Machine-learning estimates for real and hypothetical materials (not first-principles results)

- bilayer CuTe: ML-r²SCAN+rVV10 (remark: this method failed a lab check) work of separation 0.34 J/m²
- 2L-HfCl2: ML-r²SCAN+rVV10 (remark: this method failed a lab check) work of separation 0.26 J/m²
- bilayer ThNCl: ML-r²SCAN+rVV10 (remark: this method failed a lab check) work of separation 0.42 J/m²
- 2L-CaHBr: ML-r²SCAN+rVV10 (remark: this method failed a lab check) work of separation 0.28 J/m²
- bilayer GaVTe4: ML-r²SCAN+rVV10 (remark: this method failed a lab check) work of separation 0.32 J/m²
- 2L-LaI2: ML-r²SCAN+rVV10 (remark: this method failed a lab check) work of separation 0.21 J/m²
- 2L-MgTe: ML-r²SCAN+rVV10 (remark: this method failed a lab check) work of separation 0.23 J/m²
- 2L-GeBi2Se4: ML-r²SCAN+rVV10 (remark: this method failed a lab check) work of separation 0.30 J/m²